Approximate values from a learned model.

Crystal, Space group, Case, Theory, Remark, Result
monoclinic BiNbO4, #13, Nb-on-Bi antisite, ML-hybrid DFT (HSE06), further charges may be stable, transition level above valence band (+1/0) 3.02 eV
monoclinic Lu2ScAl4InCu2, #6, (100) surface, ML-RPBE, -, adsorption energy of H by RPBE -0.50 eV
LuNbO4(110) covered by Mg(10-11), -, -, ML-r2SCAN+rVV10, this method failed a lab check, work of separation 0.96 J/m²
tetragonal Si3O4, #135, -, ML-DFT (r2SCAN), -, energy of formation -2.40 eV per atom
ZrNiGa2, Cmcm, -, ML-DFT (r2SCAN), -, bulk modulus 144 GPa
"junction between ZnxCd1−xSe (x = 0.5) and GaAs, pseudomorphic on In0.5Al0.5P(001)", -, -, ML-HSE06+SOC, this method failed a lab check, electron barrier from the first layer into the second 0.27 eV
"P63/mmc PtSb(10-10) on Pnma SrCaGe(100), fit 3", -, -, ML-r2SCAN+rVV10 with HSE06 band edges, this method failed a lab check, electron barrier 0.62 eV
bcc W, -, Cu at infinite dilution, ML-DFT (r2SCAN), -, heat of solution from its element 1.63 eV
CuPd(110)/orthorhombic perovskite-structured LaInO3(010) stack, -, -, ML-r2SCAN+rVV10 with HSE06 band edges, -, electron barrier 2.35 eV
tetragonal Ti4Ni3Ir2O18, #136, (110) surface, ML-DFT (r2SCAN), -, adsorption energy of S by r2SCAN -0.32 eV
monoclinic Ca2Sc2InBiSe8, #15, at T = 300 K, ML-r2SCAN+rVV10, -, isotopically pure lattice thermal conductivity 1.73 W/(m K)
glassy LaSiMgOx (La:Si:Mg = 42:42:16), -, -, ML-r2SCAN with HSE06's shift, a learned potential made the glass; this method failed a lab check, estimated Tauc gap 6.22 eV
Ba3Si4Te, Pnma, -, ML-DFT (r2SCAN), -, estimated band gap 1.35 eV
monolayer GeSe on Ni(100), -, -, ML-r2SCAN+rVV10 with HSE06 band edges, this method failed a lab check, electron barrier 0.80 eV
Ho2C2Se, C2/c, -, ML-DFT (r2SCAN), -, bulk modulus 90 GPa
SrAg2Se2, I4/mmm, "Se on Sr's site, in the growth that favours it most", ML-r2SCAN+rVV10 with HSE06 band edges, further charges may be stable, formation energy with Fermi level in mid gap 1.30 eV
Ti2Ga on ZnTe(001), -, -, ML-DFT (r2SCAN), -, interface energy 0.62 J/m²
monoclinic CaPaNb3Br18, #12, -, ML-r2SCAN+rVV10, -, mean electron mass 6.6 electron masses
tetragonal ZnGaAlGeP4, #82, Si substituting for P, "an ML model of the study of a defect (r2SCAN+rVV10, against HSE06's band edges, with one trapped carrier's self-interaction removed)", further charges may be stable, "defect's formation energy in mid-gap, under the growth that favours it 1.30 eV"
KTlV6Si12O34, P-1, -, ML-r2SCAN+U+rVV10, -, shear modulus 32.8 GPa
1L-MoTe2 on a VN(100) electrode, -, -, ML-r2SCAN+rVV10, -, unrelaxed work of separation 0.61 J/m²
glassy AlLaHfOx (Al:La:Hf = 68:23:9), -, -, ML-r2SCAN+rVV10, a learned potential made the glass, density 4.72 g/cm³
monoclinic Be4CdSe5, #4, -, ML-G0W0 with spin-orbit coupling, -, estimated band gap 4.18 eV
Fd-3m ScNi2(110) on Fd-3m Ge(100), -, -, ML-r2SCAN+rVV10, this method failed a lab check, work of separation 3.18 J/m²
trigonal ordered Mg0.8Cd0.2S, #156, at T = 300 K, ML-DFT (r2SCAN), -, isotopically pure lattice thermal conductivity 13.1 W/(m K)
tetragonal Lu5Al3Pt10Au2, #123, -, ML-DFT (r2SCAN), -, bulk modulus 164 GPa
Hf2OP, P63/mmc, -, ML-DFT (r2SCAN), -, resistivity at 300 K 36.9 μΩ cm
"non-crystalline Pb–In–Sb (75 at.% Pb, 8 at.% In and 17 at.% Sb)", -, -, ML-r2SCAN+rVV10, a learned potential made the glass, formation energy -0.01 eV/atom
Sr3Ni2SnO9, C2/m, -, ML-r2SCAN+U, -, hole mass 2.24 m_e
orthorhombic In5ZnAg6, #71, -, ML-DFT (r2SCAN), -, plasma frequency 7.64 eV
Ga16BiAs15, P-4m2, -, ML-DFT (r2SCAN), -, estimated band gap 0.45 eV
tetragonal Cs4Ni2N11O4, #141, "migration of the O vacancy, ion charge: -2, path: the easiest", ML-HSE06 on a learned potential's paths, -, migration barrier 0.98 eV